Estimated by a model fitted to DFT

Compound & Method & Remark & Result \\
\hline
P6/mmm TaB2(10-11) on I-42d CdSnAs2(110) & surrogate r2SCAN+rVV10 & this method failed a lab check: work of separation & separation work 1.42 J m⁻² \\
BiSe$_{2}$(100) on top of RbBr(110) & surrogate r2SCAN+rVV10 & - & separation work 0.36 J m⁻² \\
Cr(110) on GaN(11−20) (wurtzite structure) & surrogate r2SCAN+rVV10 & this method failed its lab check & ideal work of separation (W$_{sep}$) 2.93 J m⁻² \\
Cu(110) on top of GdVO$_{4}$(110) & surrogate r2SCAN+rVV10 & this method failed a lab check: work of separation & separation work 0.99 J m⁻² \\
TiAl$_{3}$(112) on top of Rb$_{3}$AuO(110) & surrogate r2SCAN+rVV10 & this method failed a lab check: work of separation & separation work 0.37 J m⁻² \\
Fm-3m Pb(110) on R-3 CaMgC2O6(10-11) & surrogate r2SCAN+rVV10 & this method failed a lab check: work of separation & separation work 0.34 J m⁻² \\
LaCd(111) on top of Na$_{3}$Sb(10$\bar{1}$0) & surrogate r2SCAN+rVV10 & this method failed a lab check: work of separation & separation work 0.96 J m⁻² \\
Ir(111) on top of rhombohedral perovskite-type LaAlO$_{3}$(10$\bar{1}$4) & surrogate r2SCAN+rVV10 & this method failed a lab check: a work of adhesion's change between two substrates & ideal work of separation (W$_{sep}$) 1.45 J m⁻² \\